Surrogate-model predictions

Within estimated HSE, Ge on Mg's site next to Y on Mg's site in MgO (Fm-3m) is found to have a binding energy Eb for neutral pair from neutral constituents (positive if bound) of 1.11 eV.